{"compound": "La₄SiSbTe₂", "space_group": "P2/m", "method": "ML-r2SCAN+rVV10", "ρ·λ [×10⁻¹⁶ Ω m²]": 33.9}